# ML estimates for materials that may not exist (not calculations)

compound  symmetry  system  method  result
Sc2TeO6  P321  -  ML-r2SCAN  κL (avg., isotopically pure, 300 K, r2SCAN-BTE) 7.3 W/(m K)
Ca2MgRhO6  C2/m  temperature: 300  ML-r2SCAN  κL (avg., isotopically pure, 300 K, r2SCAN-BTE) 4.7 W/(m K)
ScGaHfO5  Cc  T = 300 K  ML-r2SCAN  lattice thermal conductivity κl in the absence of isotopic disorder 9.0 W/(m K)
Pr(SO4)F  P2_1/c  T = 300 K  ML-r2SCAN  lattice thermal conductivity κl in the absence of isotopic disorder 1.55 W/(m K)
CuCd2GaTe4  I-42m  -  ML-r2SCAN  κL (avg., isotopically pure, 300 K, r2SCAN-BTE) 4.5 W/(m K)
Cu2MgSiSe2S2  Fmm2  at 300 K  ML-r2SCAN  lattice thermal conductivity κl in the absence of isotopic disorder 5.1 W/(m K)
zinc-blende AlSb  -  -  ML-r2SCAN  κL (avg., isotopically pure, 300 K, r2SCAN-BTE) 61 W/(m K)
Gd2InSe4Cl  C2/m  -  ML-r2SCAN+rVV10  κL (avg., isotopically pure, 300 K, r2SCAN-BTE) 1.11 W/(m K)
Si2Se  Cmcm  T = 300 K  ML-r2SCAN+rVV10  lattice thermal conductivity κl in the absence of isotopic disorder 21.7 W/(m K)
Rb2Sn2S3  P2_1/c  temperature: 300  ML-r2SCAN+rVV10  κL (avg., isotopically pure, 300 K, r2SCAN-BTE) 0.48 W/(m K)
LaNb3Tl2O12  C2/c  -  ML-r2SCAN  κL (avg., isotopically pure, 300 K, r2SCAN-BTE) 1.62 W/(m K)
Ti2WO6  Pmn2_1  T = 300 K  ML-r2SCAN+U  lattice thermal conductivity κl in the absence of isotopic disorder 9.5 W/(m K)
ordered Hg0.5Cd0.5S  P-4m2  temperature: 300  ML-r2SCAN+rVV10  κL (avg., isotopically pure, 300 K, r2SCAN-BTE) 1.10 W/(m K)
CsTiP2S8  Cc  temperature: 300  ML-r2SCAN+rVV10  κL (avg., isotopically pure, 300 K, r2SCAN-BTE) 0.55 W/(m K)
Ag2Cd3Ge3P4Te4  P-4  temperature: 300  ML-r2SCAN  κL (avg., isotopically pure, 300 K, r2SCAN-BTE) 1.48 W/(m K)
GaSiSe3  P-1  at 300 K  ML-r2SCAN+rVV10  lattice thermal conductivity κl in the absence of isotopic disorder 2.02 W/(m K)
Sr4Nb2TeO12  R3m  T = 300 K  ML-r2SCAN  lattice thermal conductivity κl in the absence of isotopic disorder 2.01 W/(m K)
ordered AlTe0.5Se0.5  P-6m2  T = 300 K  ML-r2SCAN+rVV10  lattice thermal conductivity κl in the absence of isotopic disorder 17.8 W/(m K)
Sr4MgTe5  R-3m  T = 300 K  ML-r2SCAN+rVV10  lattice thermal conductivity κl in the absence of isotopic disorder 2.86 W/(m K)
NaGaO2  R-3m  temperature: 300  ML-r2SCAN  κL (avg., isotopically pure, 300 K, r2SCAN-BTE) 12.7 W/(m K)
Sr2Mg3S5  Pmn2_1  -  ML-r2SCAN  κL (avg., isotopically pure, 300 K, r2SCAN-BTE) 2.14 W/(m K)
EuICl  P6_3/mmc  T = 300 K  ML-r2SCAN+rVV10  lattice thermal conductivity κl in the absence of isotopic disorder 1.28 W/(m K)
K2Rb2HfGeTe6  Cm  temperature: 300  ML-r2SCAN+rVV10  κL (avg., isotopically pure, 300 K, r2SCAN-BTE) 0.290 W/(m K)
TlEuPS4  Pnma  at 300 K  ML-r2SCAN+rVV10  lattice thermal conductivity κl in the absence of isotopic disorder 0.54 W/(m K)